1. Mg$_6$Mn$_2$BeSe$_4$S$_5$ [I4/mmm]: ML-r2SCAN+rVV10 electron effective mass m* 0.7 m_0
2. Ra(OH)Br [Pnma]: ML-r2SCAN modulus of rigidity 11 GPa
3. tantalum in ruthenium at 900 K: ML-r2SCAN Gibbs energy of GB segregation -0.3 eV
4. VBaGe [P$\bar{6}$2m]: ML-r2SCAN bulk modulus B$_0$ 40 GPa